ML estimates for possibly hypothetical materials (not simulated directly):

melt-quenched amorphous tantalum niobium hafnium bismuth oxide (Ta₀.₅₅Nb₀.₂₈Hf₀.₀₉Bi₀.₀₈O₂.₃₇₅) by ML-r²SCAN (remark: a learned potential made the glass) → static dielectric constant ε0 20
W₅Zr₃Ca₂N₅(011̄2) surface (P3m1, No. 156) by ML-r²SCAN → Ead of N using r²SCAN -2.5 eV
MoN₉ (Pm3̄m, No. 221) by ML-r²SCAN → enthalpy of formation 0.3 eV per atom
fluorite-type MgH₂ by ML-r²SCAN → incompressibility 55 GPa
amorphous Si44Mg31Al25 oxide by an ML model of a learned potential → ρ 2.6 g cm⁻³
La₀.₅Y₀.₅ScO₃–potassium niobate heterointerface, strained to SrHf₀.₅Ti₀.₅O₃ (001) by an ML model of a dielectric-dependent hybrid + spin-orbit coupling (remark: this method failed a lab check) → valence band lineup (first layer measured from the second layer) -0.2 eV
HfMn/zirconia by ML-r²SCAN (remark: a learned potential made the glass; this method failed a lab check) → effective work function 3.7 eV
In₀.₁₈₇₅Al₀.₁₂₅Ga₀.₆₈₇₅As–germanium heterointerface, strained to AlAs (001) by ML-HSE06 + spin-orbit coupling (remark: this method failed a lab check) → valence band lineup (first layer measured from the second layer) -0.6 eV
PbTi₂Mg (Cmcm, No. 63) by ML-GGA-PBEsol → predicted band gap 0.0 eV
single-layer indium monoselenide supported on platinum(110) by ML-r2SCAN+rVV10 → unrelaxed interfacial cleavage energy 1.3 J m-2
Cs2RbRuF6 (Fm-3m), (211) surface by ML-r²SCAN → surface energy 0.3 J m-2
P63/mmc PtSb(10-11) on P212121 BeO2H2(001), fit 3 by ML-r2SCAN+rVV10 with HSE06 band edges (remark: this method failed a lab check) → barrier height ΦBn 3.0 eV
tetragonal Hg₂GeSe₄(001) grown on cubic barium oxide (100) by ML-r2SCAN+rVV10 with HSE06 band edges → valence band lineup (film measured from the substrate) 0.1 eV
Ga₂PdBa₃ (C2/c, No. 15) by ML-r²SCAN → predicted band gap 0.0 eV
melt-quenched amorphous Se-Ge-Si (21 at.% Ge and 6 at.% Si, balance Se) by ML-HSE (remark: a learned potential made the glass) → predicted band gap excluding tail states 2.4 eV
P63/mmc MnTe(10-12) on P42/mnm MgF2(100) by ML-r2SCAN+rVV10 with HSE06 band edges → valence band lineup (film measured from the substrate) 6.8 eV